{"formula": "GaN with an a-Ti₀.₇Ga₀.₃O₁.₈₅ overlayer", "xc": "ML-r2SCAN with hybrid band edges", "remark": "a learned potential made the glass; this method failed a lab check", "electron barrier [eV]": 0.92}
{"formula": "GaN with an a-Hf₀.₇P₀.₃O₂.₃₅ overlayer", "xc": "ML-r2SCAN with hybrid band edges", "remark": "a learned potential made the glass; this method failed a lab check", "electron barrier [eV]": 2.83}
{"formula": "4H-SiC with an a-Nb₀.₅Hf₀.₅O₁.₃₇N₀.₅₉ overlayer", "xc": "ML-r2SCAN with hybrid band edges", "remark": "a learned potential made the glass; this method failed a lab check", "electron barrier [eV]": -0.67}
{"formula": "amorphous In0.7Pr0.3O1.5 on GaN", "xc": "ML-r2SCAN with hybrid band edges", "remark": "a learned potential made the glass; this method failed a lab check; 4f levels left out", "electron barrier [eV]": -0.94}
{"formula": "GaN with an a-Ta₀.₇Dy₀.₃O₂.₂ overlayer", "xc": "ML-r2SCAN with hybrid band edges", "remark": "a learned potential made the glass; this method failed a lab check; 4f levels left out", "electron barrier [eV]": 1.51}
{"formula": "GaN with an a-B₀.₅Si₀.₅O₁.₀₇N₀.₄₆ overlayer", "xc": "ML-r2SCAN with hybrid band edges", "remark": "a learned potential made the glass; this method failed a lab check", "electron barrier [eV]": 4.00}
{"formula": "amorphous Al2Hf2O7 on InAs", "xc": "ML-r2SCAN with hybrid band edges", "remark": "a learned potential made the glass; this method failed a lab check", "electron barrier [eV]": 3.62}
{"formula": "GaN with an a-Mg₂Y₂O₅ overlayer", "xc": "ML-r2SCAN with hybrid band edges", "remark": "a learned potential made the glass; this method failed a lab check", "electron barrier [eV]": 1.19}